Estimates, from a fitted model

Columns: ML-estimated volume per atom [Å³]; ML-estimated total thermal conductivity [W/(cm K)]; ML-estimated formation enthalpy [eV/atom]
Rb3H21PbO13 10.80 0.010 -1.13
Cr2SnO3F2 12.29 0.035 -2.34
KV6F5 13.33 0.033 -1.90
TlInP2S6 23.8 0.009 -0.49
PbH2SO5 11.81 0.012 -1.35
Fe5B4MoO14 10.25 0.033 -2.08
Be13Tb 9.63 0.49 -0.18
GdCo3B 12.61 0.14 -0.37
Ge2Bi2Te2O3 21.0 0.010 -0.89
Si2KHO5 13.16 0.019 -2.68
ScFe3 13.73 0.20 -0.18
TbRh3Si 15.73 0.16 -0.92
Ba2SmRuO6 14.98 0.025 -2.72
RbCs2TiF6 20.0 0.0077 -3.35
Zr2MnNiO6 11.39 0.035 -2.90
MnTlAs3Se6 25.6 0.0076 -0.32
CrH8C6N2Cl2 11.57 0.023 -0.22
YRu2Ge2B [P4/mmm] 15.21 0.10 -0.63
LuNiAgS3 18.71 0.010 -1.10
Te11In6Bi9 33.2 0.0067 -0.25
Hf9PMo4 19.40 0.079 -0.36
W2Au [Fmmm] 16.13 0.35 0.13
Ni0.86Co0.11Bi0.99P0.25As0.77O5 12.85 0.019 -1.51
Ca2Co5K4O2 27.2 0.067 -0.59